Estimated by a model fitted to DFT

Compound; Functional; Remark; Work of separation [J/m2]
Pt₂B (0001)/HoAs (100); surrogate r²SCAN+rVV10; -; 2.32
GeSe (100)/trigonal La₂O₃ (011̄1); surrogate r²SCAN+rVV10; -; 0.66
TlBr (110)/Bi₂MgO₆ (110); surrogate r²SCAN+rVV10; -; 0.78
RuGa₂ (001)/rhombohedral InSe (0001); surrogate r²SCAN+rVV10; -; 0.67
CsO (011)/CdP₂ (100); surrogate r²SCAN+rVV10; -; 0.27
Fm-3m Rh(100) on Pnma TiSi(001); surrogate r²SCAN+rVV10; -; 4.79
TiC (100)/NaBr (100); surrogate r²SCAN+rVV10; this method failed a lab check: work of separation; 0.33
LaRhO₃ (001)/CuInS₂ (110); surrogate r²SCAN+rVV10; -; 1.64
P63/m Nb3Te4(10-10) on R-3m NaN3(01-12); surrogate r²SCAN+rVV10; this method failed a lab check: work of separation; 0.71
Mo (100)/GaF₃ (011̄2); surrogate r²SCAN+rVV10; this method failed a lab check: work of separation; 1.61
Nb₃Sn (100)/Ag₂BaSnSe₄ (001); surrogate r²SCAN+rVV10; this method failed a lab check: work of separation; 2.29
Mo₅Si₃ (101)/Zr (0001); surrogate r²SCAN+rVV10; -; 4.43
P63/mmc Hf(0001) on R-3m Ba3As2O8(0001); surrogate r²SCAN+rVV10; this method failed a lab check: work of separation; 0.57
LaZn (111)/Ti₆O (101̄0); surrogate r²SCAN+rVV10; -; 3.1
V₃Ge (111)/CaAgP (0001); surrogate r²SCAN+rVV10; this method failed a lab check: work of separation; 1.66
Fd-3m ZnAl2O4(110) on P21/c Pb2O3(100); surrogate r²SCAN+rVV10; -; 1.31